formula	space group	system	method	remark	result
amorphous Co<sub>80</sub>Zr<sub>10</sub>Y<sub>10</sub> alloy	-	-	ML-r²SCAN	a learned potential made the glass	density 7.84 g/cm³
amorphous 42PbO·36ZrO<sub>2</sub>·15HfO<sub>2</sub>·7SiO<sub>2</sub>	-	-	ML-r2SCAN+rVV10	a learned potential made the glass	formation energy -2.81 eV/atom
rhombohedral potassium platinum sulfide (KPt<sub>2</sub>S<sub>3</sub>)	R-3m, rhombohedral	-	ML-r²SCAN	-	electronic permittivity 7.35
triclinic RhSr<sub>2</sub>SO<sub>8</sub>	P-1, triclinic	-	ML-r²SCAN	without LO-TO splitting	top optical phonon 1069 cm-1
amorphous 86.4MgO·9.1La<sub>2</sub>O<sub>3</sub>·4.5P<sub>2</sub>O<sub>5</sub>	-	-	ML-r2SCAN+rVV10	a learned potential made the glass	formation energy -3.05 eV/atom
BeIn3Te3Br5	Cccm	-	ML-r2SCAN+rVV10	-	hole mass 1.44 m_e
trigonal Au<sub>5</sub>Ag<sub>4</sub>Al<sub>2</sub>Mg<sub>3</sub>Y	P3m1, trigonal	-	ML-r²SCAN	-	plasma frequency 5.31 eV
amorphous Ta59Ge24Zr17 oxide	-	-	ML-r2SCAN+rVV10	a learned potential made the glass	density 6.43 g/cm³
monoclinic NdO<sub>2</sub>H<sub>2</sub>Br	P2<sub>1</sub>/m, monoclinic	-	ML-HSE	-	electronic permittivity 3.44
tetragonal Na<sub>2</sub>TeCl<sub>4</sub>	I4/mmm, tetragonal	-	ML-r2SCAN+rVV10	-	mean electron mass 0.78 m_e
Ba2YTaO6	R-3	-	ML-r²SCAN	-	static permittivity 38.3
rhombohedral strontium zinc technetium oxide (Sr<sub>3</sub>ZnTcO<sub>6</sub>)	R-3c, rhombohedral	300 K	ML-r²SCAN	-	isotopically pure lattice thermal conductivity 2.66 W/(m K)